Machine-learning estimates, not calculations

wurtzite AlN (P63mc), Ni_i interstitial beside carbon in place of one nitrogen atom / ML-predicted HSE06 (remark: shallow levels aren't counted) / position of the +2/+1 level above the VBM: 0.47 eV
monoclinic ZrO2, nearest-neighbour pair of the V_O defect and a vacant O site / ML-predicted HSE06 / binding energy (positive if they attract) (between neutral defects): 0.12 eV